Estimated by a model fitted to DFT

{"compound": "LaPb3 (100) with an Os (0001) overlayer", "method": "ML-predicted r2SCAN+rVV10", "ideal work of separation [J m-2]": 2.85}
{"compound": "CuBr (100) with a Cu2CdSnTe4 (001) overlayer", "method": "ML-predicted r2SCAN+rVV10", "ideal work of separation [J m-2]": 0.37}